Surrogate-model predictions

Q: What does surrogate DFT-HSE06 give for a boron–carbon defect pair (B_In–C_P) in indium phosphide (InP) (remark: shallow levels aren't counted)?
A: The (2+/-) charge transition level above the VBM is 0.04 eV.

Task: estimate the ML-DFT-HSE06 result for a chlorine–sulfur defect pair (Cl_As–S_As) in aluminum arsenide (AlAs) (remark: shallow levels aren't counted).
Answer: (+/-) charge transition level above the VBM 2.06 eV

Task: estimate the ML-DFT-HSE06 result for a beryllium–fluorine defect pair (Be_C–F_C) in carbon (C) [Fd-3m, No. 227] (remark: shallow levels aren't counted).
Answer: (0/-) charge transition level above the VBM 2.12 eV

Q: What does estimated DFT-HSE06 give for an arsenic–germanium defect pair (As_Al–Ge_Al) in aluminum nitride (AlN) (remark: shallow levels aren't counted)?
A: The (3+/+) charge transition level above the VBM is 2.52 eV.

Q: What does surrogate DFT-HSE06 give for a tungsten–lithium defect pair (W_Hf–Li_i) in monoclinic hafnium oxide [P21/c, No. 14] (remark: shallow levels aren't counted)?
A: The (2-/3-) charge transition level above the VBM is 5.55 eV.

Q: What does estimated DFT-HSE06 give for a vacancy of O next to a vacancy of O in monoclinic ZrO2 [P21/c] (remark: shallow levels aren't counted)?
A: The (0/-) charge transition level above the VBM is 4.79 eV.

Task: estimate the surrogate DFT-HSE06 result for F on O's site next to interstitial N in HfSiO4 [I41/amd] (remark: shallow levels aren't counted).
Answer: (4+/3+) charge transition level above the VBM 0.35 eV

Q: What does ML-estimated DFT-HSE06 give for a tungsten–manganese defect pair (W_Hf–Mn_i) in HZO (HfZrO4) [Pc, No. 7] (ordered alloy phase) (remark: shallow levels aren't counted)?
A: The (0/-) charge transition level above the VBM is 4.36 eV.

Q: What does ML-DFT-HSE06 give for Ga on La's site next to a vacancy of O in hexagonal La2O3 [P-3m1] (remark: shallow levels aren't counted)?
A: The (+/0) charge transition level above the VBM is 3.86 eV.

Q: What does ML-predicted DFT-HSE06 give for As on O's site next to interstitial O in α-Al2O3 [R-3c] (remark: shallow levels aren't counted)?
A: The (5+/4+) charge transition level above the VBM is 0.4 eV.

Q: What does ML-estimated DFT-HSE06 give for a magnesium–lithium defect pair (Mg_Ge–Li_i) in α-quartz germanium dioxide (remark: shallow levels aren't counted)?
A: The (2+/+) charge transition level above the VBM is 0.24 eV.

Q: What does ML-estimated DFT-HSE06 give for a silicon–potassium defect pair (Si_In–K_i) in CuAu-type InGaAs2 (ordered alloy phase) (remark: shallow levels aren't counted)?
A: The (2+/0) charge transition level above the VBM is 0.61 eV.